Surrogate-model predictions

Compound & Space group & Case & Functional & Result \\
\hline
rutile tin dioxide & P4$_2$/mnm & Sb-Te pair (Sb$_{\mathrm{Sn}}$–Te$_{\mathrm{O}}$) & estimated HSE06 & pair binding energy for neutral pair from neutral constituents (positive means attraction) 0.11 eV \\
HfSiO4 & I41/amd & Sn on Hf's site next to a vacancy of O & estimated HSE06 & pair binding energy for Sn$_{\mathrm{Hf}}^{-1}$ + V$_{\mathrm{O}}^{0}$ -> (Sn$_{\mathrm{Hf}}$–V$_{\mathrm{O}}$)$^{-1}$ (positive means attraction) 1.61 eV \\